{"formula": "AlGaN2 (000-1) contacted by HfNi2Ga", "xc": "ML-r2SCAN with HSE06 band edges", "remark": "this method failed a lab check", "n-type Schottky barrier height [eV]": 2.08}
{"formula": "ZnS (110) contacted by YAu", "xc": "ML-r2SCAN with HSE06 band edges", "remark": "this method failed a lab check", "n-type Schottky barrier height [eV]": 0.87}
{"formula": "BePd on Ge(001)", "xc": "ML-r2SCAN with HSE06 band edges", "remark": "this method failed a lab check", "n-type Schottky barrier height [eV]": 0.61}
{"formula": "GaP (110) contacted by TiAl3", "xc": "ML-r2SCAN with HSE06 band edges", "remark": "this method failed a lab check", "n-type Schottky barrier height [eV]": 1.06}
{"formula": "3C-SiC (001) contacted by Ni2In3", "xc": "ML-r2SCAN with HSE06 band edges", "remark": "this method failed a lab check", "n-type Schottky barrier height [eV]": 0.68}
{"formula": "AlP (001) contacted by Nb5Si3", "xc": "ML-r2SCAN with HSE06 band edges", "remark": "this method failed a lab check", "n-type Schottky barrier height [eV]": 0.59}
{"formula": "YRh5 on AlN(000-1)", "xc": "ML-r2SCAN with HSE06 band edges", "remark": "this method failed a lab check", "n-type Schottky barrier height [eV]": 2.20}
{"formula": "Si (111) contacted by NbN", "xc": "ML-r2SCAN with HSE06 band edges", "remark": "this method failed a lab check", "n-type Schottky barrier height [eV]": 0.52}
{"formula": "AlGaN2 (10-10) contacted by IrSn", "xc": "ML-r2SCAN with HSE06 band edges", "remark": "this method failed a lab check", "n-type Schottky barrier height [eV]": 2.21}
{"formula": "Si (111) contacted by CaAl2", "xc": "ML-r2SCAN with HSE06 band edges", "remark": "this method failed a lab check", "n-type Schottky barrier height [eV]": 0.44}
{"formula": "H-terminated diamond (001) contacted by ScGe", "xc": "ML-r2SCAN with HSE06 band edges", "remark": "this method failed a lab check", "n-type Schottky barrier height [eV]": 4.52}
{"formula": "c-BN (110) contacted by AuAl2", "xc": "ML-r2SCAN with HSE06 band edges", "remark": "this method failed a lab check", "n-type Schottky barrier height [eV]": 2.49}
{"formula": "VSn2 on ZnO(0001)", "xc": "ML-r2SCAN with HSE06 band edges", "remark": "this method failed a lab check", "n-type Schottky barrier height [eV]": -0.57}
{"formula": "6H-SiC (0001) contacted by YGa6", "xc": "ML-r2SCAN with HSE06 band edges", "remark": "this method failed a lab check", "n-type Schottky barrier height [eV]": 0.91}
{"formula": "CuGa2 on c-BN(001)", "xc": "ML-r2SCAN with HSE06 band edges", "remark": "this method failed a lab check", "n-type Schottky barrier height [eV]": 3.14}
{"formula": "Ge (110) contacted by CoGa3", "xc": "ML-r2SCAN with HSE06 band edges", "remark": "this method failed a lab check", "n-type Schottky barrier height [eV]": 0.59}
{"formula": "ZrNi on GaN(0001)", "xc": "ML-r2SCAN with HSE06 band edges", "remark": "this method failed a lab check", "n-type Schottky barrier height [eV]": 0.68}
{"formula": "ScSn2 on 6H-SiC(000-1)", "xc": "ML-r2SCAN with HSE06 band edges", "remark": "this method failed a lab check", "n-type Schottky barrier height [eV]": 1.22}
{"formula": "AlN (0001) contacted by NbPtSi", "xc": "ML-r2SCAN with HSE06 band edges", "remark": "this method failed a lab check", "n-type Schottky barrier height [eV]": 2.89}
{"formula": "BeTe (001) contacted by InBi", "xc": "ML-r2SCAN with HSE06 band edges", "remark": "this method failed a lab check", "n-type Schottky barrier height [eV]": 1.91}
{"formula": "InAs (110) contacted by Ti5Sn3", "xc": "ML-r2SCAN with HSE06 band edges", "remark": "this method failed a lab check", "n-type Schottky barrier height [eV]": -0.48}
{"formula": "GaN (000-1) contacted by Nb3Ga", "xc": "ML-r2SCAN with HSE06 band edges", "remark": "this method failed a lab check", "n-type Schottky barrier height [eV]": 0.78}
{"formula": "InGaP2 (110) contacted by Ti5Sn3", "xc": "ML-r2SCAN with HSE06 band edges", "remark": "this method failed a lab check", "n-type Schottky barrier height [eV]": 0.79}
{"formula": "La3S4 on diamond(110)", "xc": "ML-r2SCAN with HSE06 band edges", "remark": "this method failed a lab check", "n-type Schottky barrier height [eV]": 3.81}
{"formula": "diamond (111) contacted by ScIr", "xc": "ML-r2SCAN with HSE06 band edges", "remark": "this method failed a lab check", "n-type Schottky barrier height [eV]": 4.15}
{"formula": "CdZnTe2 (110) contacted by Hf2Ga3", "xc": "ML-r2SCAN with HSE06 band edges", "remark": "this method failed a lab check", "n-type Schottky barrier height [eV]": 0.53}
{"formula": "Si (001) contacted by Sc3FeC4", "xc": "ML-r2SCAN with HSE06 band edges", "remark": "this method failed a lab check", "n-type Schottky barrier height [eV]": 0.21}
{"formula": "β-Ga2O3 (001) contacted by RhSb", "xc": "ML-r2SCAN with HSE06 band edges", "remark": "this method failed a lab check", "n-type Schottky barrier height [eV]": 1.14}
{"formula": "diamond (110) contacted by ZrZn2", "xc": "ML-r2SCAN with HSE06 band edges", "remark": "this method failed a lab check", "n-type Schottky barrier height [eV]": 4.23}
{"formula": "β-Ga2O3 (100) contacted by Y2Au", "xc": "ML-r2SCAN with HSE06 band edges", "remark": "this method failed a lab check", "n-type Schottky barrier height [eV]": 0.06}
{"formula": "Sr5Si3 on GaAs(001)", "xc": "ML-r2SCAN with HSE06 band edges", "remark": "this method failed a lab check", "n-type Schottky barrier height [eV]": 0.54}
{"formula": "HfNi2Si2 on CdZnTe2(110)", "xc": "ML-r2SCAN with HSE06 band edges", "remark": "this method failed a lab check", "n-type Schottky barrier height [eV]": 0.61}